Estimated by a model fitted to DFT

When Sr on Ti's site next to interstitial Cu in anatase TiO2 in I41/amd is calculated with ML-predicted HSE06 (remark: shallow levels aren't counted), the (0/-1) level's depth below the conduction band minimum is 1.41 eV. We ran estimated HSE06 on a substitutional F impurity at the O site neighboring interstitial Cl in α-Al2O3 (remark: shallow levels aren't counted) and found that its (+3/+2) level's depth below the conduction band minimum is 8.01 eV. We ran ML-HSE06 on a substitutional F impurity at the O site neighboring interstitial vanadium in C-type Sc2O3 (remark: shallow levels aren't counted) and found that its (+4/+3) level's depth below the conduction band minimum is 3.6 eV. We ran ML-estimated HSE06 on a substitutional Pd impurity at the Si site neighboring interstitial O in zinc-blende Si0.5Ge0.5 in #216 (ordered alloy) (remark: shallow levels aren't counted) and found that its (0/-1) level's depth below the conduction band minimum is 0.58 eV. We ran estimated HSE06 on B on Si's site next to Ta on Hf's site in HfSiO4 in I41/amd (remark: shallow levels aren't counted) and found that its (+2/+1) level's depth below the conduction band minimum is 7.06 eV. We ran ML-estimated HSE06 on a substitutional B impurity at the Ge site neighboring a substitutional Y impurity at the Ge site in alpha-quartz GeO2 in #152 (remark: shallow levels aren't counted) and found that its (+2/+1) level's depth below the conduction band minimum is 5.22 eV. We ran ML-estimated HSE06 on a vacancy of O next to interstitial Cr in wurtzite BeO in P63mc (remark: shallow levels aren't counted) and found that its (0/-2) level's depth below the conduction band minimum is 2.22 eV. When a substitutional Sr impurity at the Ga site neighboring interstitial Co in wurtzite GaN is calculated with ML-HSE06 (remark: shallow levels aren't counted), the (+1/0) level's depth below the conduction band minimum is 1.26 eV. We ran estimated HSE06 on a substitutional Fe impurity at the Si site neighboring a substitutional Ga impurity at the Si site in α-quartz SiO2 in #154 (remark: shallow levels aren't counted) and found that its (0/-1) level's depth below the conduction band minimum is 5.7 eV. When Al on Zr's site next to Ge on Zr's site in HfZrO4 in Pc (an ordered alloy) is calculated with surrogate HSE06 (remark: shallow levels aren't counted), the (-1/-3) level's depth below the conduction band minimum is 1.3 eV. We ran ML-HSE06 on a substitutional Mg impurity at the Ga site neighboring a substitutional Na impurity at the Ga site in cubic GaP (remark: shallow levels aren't counted) and found that its (0/-1) level's depth below the conduction band minimum is 2.06 eV. We ran ML-estimated HSE06 on a substitutional Be impurity at the Hf site neighboring interstitial H in ferroelectric orthorhombic HfO2 (remark: shallow levels aren't counted) and found that its (+2/+1) level's depth below the conduction band minimum is 5.46 eV. We ran ML-predicted HSE06 on a substitutional Al impurity at the In site neighboring a substitutional Ta impurity at the Zn site in InGaZnO4 in #10 (ordered alloy) (remark: shallow levels aren't counted) and found that its (+3/+2) level's depth below the conduction band minimum is 0.55 eV. When a substitutional Cd impurity at the Ga site neighboring a substitutional Na impurity at the Ga site in β-Ga2O3 in #12 is calculated with ML-HSE06 (remark: shallow levels aren't counted), the (+1/0) level's depth below the conduction band minimum is 3.52 eV. When a substitutional Cd impurity at the Si site neighboring a substitutional Mn impurity at the Zr site in zircon (ZrSiO4) is calculated with ML-predicted HSE06 (remark: shallow levels aren't counted), the (+2/+1) level's depth below the conduction band minimum is 6.17 eV. We ran ML-predicted HSE06 on a vacancy of O next to interstitial C in cubic Y2O3 in Ia-3 (remark: shallow levels aren't counted) and found that its (-1/-2) level's depth below the conduction band minimum is 0.44 eV. We ran ML-estimated HSE06 on a substitutional Sc dopant neighboring a substitutional Sn dopant in cubic diamond (C) (remark: shallow levels aren't counted) and found that its (0/-1) level's depth below the conduction band minimum is 1.31 eV. When B on Ga's site next to Mn on Ga's site in CuAu-I ordered InGaAs2 in P-4m2 (an ordered alloy) is calculated with ML-predicted HSE06 (remark: shallow levels aren't counted), the (0/-1) level's depth below the conduction band minimum is 0.48 eV. We ran ML-estimated HSE06 on a substitutional As impurity at the N site neighboring interstitial N in wurtzite AlN (remark: shallow levels aren't counted) and found that its (+3/+2) level's depth below the conduction band minimum is 4.65 eV. We ran surrogate HSE06 on a substitutional N impurity at the O site neighboring a substitutional Nb impurity at the La site in hexagonal La2O3 in #164 (remark: shallow levels aren't counted) and found that its (+7/+6) level's depth below the conduction band minimum is 4.32 eV. We ran ML-predicted HSE06 on a substitutional Lu impurity at the Si site neighboring a substitutional Zn impurity at the Si site in sinoite (Si2N2O) (remark: shallow levels aren't counted) and found that its (-2/-3) level's depth below the conduction band minimum is 3.35 eV. When a substitutional La impurity at the Zn site neighboring a substitutional Ta impurity at the Zn site in wurtzite ZnO is calculated with ML-predicted HSE06 (remark: shallow levels aren't counted), the (+3/+2) level's depth below the conduction band minimum is 0.8 eV. When interstitial Be neighboring interstitial Li in cubic GaAs is calculated with ML-estimated HSE06 (remark: shallow levels aren't counted), the (+3/+1) level's depth below the conduction band minimum is 0.77 eV. We ran ML-predicted HSE06 on a substitutional Ba impurity at the Zr site neighboring interstitial C in monoclinic ZrO2 (remark: shallow levels aren't counted) and found that its (-2/-3) level's depth below the conduction band minimum is 1.12 eV.